Wherever a method is named below, the value is a machine-learned estimate of what it would give, not a calculation or measurement. Some random noise has been added.

Note on Ta<sub>2</sub>C (0001) (anti-CdI2 structure) covered first with 7.4e14 Cl atoms per square centimetre and then with Li (110) (remark: this method has passed no lab check, and failed one on pairs that react): impurity-modified work of separation with ML-estimated r²SCAN+rVV10 is 0.90 J m⁻².
The predicted binding energy (positive if they attract) (between neutral defects) for fluorine at an interstitial site neighboring lanthanum on the silicon site in zinc-blende SiGe (an ordered alloy), using ML-estimated HSE06, is 1.7 eV.
If ML-estimated HSE06 is used for Cr on Si's site next to S on Ge's site in zinc-blende SiGe (F-43m, an ordered alloy), the resulting binding energy (positive if they attract) (between neutral defects) is 2.11 eV.
Turning to the Mn_i defect placed at the WSi<sub>2</sub>-on-Ge (001) interface (remark: an idealized interface), the ML-estimated r²SCAN interfacial dopant segregation energy amounts to -2.4 eV.
The ML-estimated r²SCAN result for the dopant segregation energy (positive if the dopant prefers the semiconductor interior to every interface site) of a single Ta interstitial at an interface site in the Hf/Si (001) stack (remark: an idealized interface) is -1.62 eV.
The short answer is that the ML-estimated r²SCAN segregation energy for a single Se atom replacing Si located at the Si (110)/HfMo<sub>2</sub> boundary (remark: an idealized interface) is -2.3 eV.
The bulk-to-interface segregation energy obtained with ML-estimated r²SCAN for Be on a host lattice site at the buried interface of a-Hf<sub>0.5</sub>Zr<sub>0.5</sub>O<sub>1.45</sub>N<sub>0.36</sub>-covered Si (001) (remark: an idealized interface; a learned potential made the glass) is -0.24 eV.
With ML-estimated r²SCAN, the dopant segregation energy (positive if the dopant prefers the semiconductor interior to every interface site) for one Te atom in place of a host Si atom at the junction of ScGe (CrB type) and Si (110) (remark: an idealized interface) is -2.1 eV.
Density functional theory with ML-estimated HSE06 puts the attachment energy (one extra neutral interstitial joining a neutral cluster, positive if bound) for the Ta interstitial attached to a vacancy decorated with one B on adjacent substitutional sites in diamond cubic Si (Fd-3m) at 4.3 eV.
System: the Sn (100)/TiSi (001) (FeB structure) stack with a sheet density of 1.4e15 B atoms per cm² between the layers (remark: this method has passed no lab check, and failed one on pairs that react); functional: ML-estimated r²SCAN+rVV10; relaxed separation work: 1.4 J m⁻².
The ML-estimated r²SCAN value of the relaxed work of adhesion for an interface holding 6.4 atoms/nm² of C between K (110) and TiSi (001) (FeB structure) (remark: not checked against measurements) is 1.0 J m⁻².
The total binding energy (energy released on assembling the neutral cluster from isolated neutral defects) obtained with ML-estimated HSE06 for the dopant-decorated vacancy AlZn2V in germanium is 2.17 eV.
